# A fitted model's guesses (not first-principles results)

When Ca2MnS3 [Pnma] (calculated at 300 K) is calculated with ML-r²SCAN+rVV10, the tunnelling percent of conductivity is 13.7.
We ran ML-r²SCAN shifted to the HSE06 gap on Li10HfTa2O12 [C2/m] and found that its refractive index at 589 nm (along c) is 1.89.
When Ag4HgSi2S7 [I4/m] is calculated with ML-r²SCAN, the estimated gap slope with log volume is -1.65 eV.
We ran ML-r²SCAN on Li2PtO2 [Immm] and found that its vibrational free energy (50 K) is 68.9 meV/atom.